Surrogate-model predictions for known or invented materials.

We ran ML-r²SCAN on a (102) slab of Ag2CdZnBr4 in I-42m, No. 121 and found that its ionization potential is 5.94 eV. When a (101) slab of zirconium germanate in P-421m, No. 113 is calculated with ML-r²SCAN, the ionization potential is 7.56 eV. We ran ML-r²SCAN+rVV10 on a (01-12) slab of Ba4O9 in R-3c, No. 167 and found that its ionization potential is 3.75 eV. When the (10-10) surface of LaBr3 in P63/m is calculated with ML-r²SCAN+rVV10, the ionization potential is 7.45 eV.